Estimated by a model fitted to DFT

crystal; method; remark; result
Ni(001)/C54-type TiSi2(010) stack; ML-estimated r2SCAN+rVV10; this method has passed no lab check, and failed one on pairs that react; interfacial cleavage energy 4.9 J/m2
I4/mmm Sr3Ti2O7(001) on P-3m1 SrZn2As2(10-11); ML-estimated r2SCAN+rVV10; -; work of separation (WoS) 0.6 J/m2
orthorhombic BaAg2(112)/cubic TmAu(110); ML-estimated r2SCAN+rVV10; -; work of separation (WoS) 1.6 J/m2
Fm-3m ZrN(100) on I4/m Nb5Se4(100); ML-estimated r2SCAN+rVV10; -; work of separation (WoS) 0.8 J/m2
hexagonal Hf5Ge3(0001)/orthorhombic RuB2(100); ML-estimated r2SCAN+rVV10; -; work of separation (WoS) 4 J/m2
orthorhombic Ba3P4(010)/cubic Rb2Se(110); ML-estimated r2SCAN+rVV10; -; work of separation (WoS) 0.6 J/m2
Ir(001)/NbC(110) stack; ML-estimated r2SCAN+rVV10; this method has passed no lab check, and failed one on pairs that react; interfacial cleavage energy 5.4 J/m2
cubic TiW(110) [bcc (110)]/orthorhombic Ru5Si3(110); ML-estimated r2SCAN+rVV10; -; work of separation (WoS) 5.1 J/m2
R-3m Ca2AsI(10-14) on F-43m CuCl(110); ML-estimated r2SCAN+rVV10; -; work of separation (WoS) 0.6 J/m2
rhombohedral Bi(01-12)/hexagonal Hf5Si3(10-10); ML-estimated r2SCAN+rVV10; -; work of separation (WoS) 2.4 J/m2
hexagonal PdTe(0001)/rhombohedral KLaO2(10-14); ML-estimated r2SCAN+rVV10; this method failed a lab check: work of separation; work of separation (WoS) 0.9 J/m2
orthorhombic K2PtS2(001)/tetragonal Ba4As2O(001); ML-estimated r2SCAN+rVV10; -; work of separation (WoS) 0.7 J/m2
inverse perovskite Ti3InN(110)/tetragonal FePt(101); ML-estimated r2SCAN+rVV10; -; work of separation (WoS) 4.1 J/m2
cubic TmAu(100)/rhombohedral AlF3(01-12); ML-estimated r2SCAN+rVV10; this method failed a lab check: work of separation; work of separation (WoS) 1.4 J/m2
P-3m1 PtTe2(0001) on Fd-3m YRh2(110); ML-estimated r2SCAN+rVV10; -; work of separation (WoS) 2 J/m2
tetragonal Ba3In2O6(001)/hexagonal SrAgP(10-10); ML-estimated r2SCAN+rVV10; -; work of separation (WoS) 0.8 J/m2
tetragonal TiAl(101)/body-centered cubic Ta(100); ML-estimated r2SCAN+rVV10; -; work of separation (WoS) 3.6 J/m2
Pm-3m TiTc(110) on I-42d CuGaSe2(101); ML-estimated r2SCAN+rVV10; this method failed a lab check: work of separation; work of separation (WoS) 2.2 J/m2
WC-type ZrTe(10-10)/hexagonal MoP(10-10); ML-estimated r2SCAN+rVV10; -; work of separation (WoS) 0.6 J/m2
cubic Mg2Ge(110)/cubic KBr(100); ML-estimated r2SCAN+rVV10; -; work of separation (WoS) 0.3 J/m2
Fm-3m YH2(110) on P4/mbm Nb3B2(110); ML-estimated r2SCAN+rVV10; -; work of separation (WoS) 2.5 J/m2
Pm-3m ScF3(110) on Pm-3m BaZrO3(100); ML-estimated r2SCAN+rVV10; -; work of separation (WoS) 0.7 J/m2
cubic SiC2N4(100)/rhombohedral AgScO2(01-12); ML-estimated r2SCAN+rVV10; -; work of separation (WoS) 0.8 J/m2
rutile-type RuO2(100)/hexagonal MoP(10-11); ML-estimated r2SCAN+rVV10; -; work of separation (WoS) 2.9 J/m2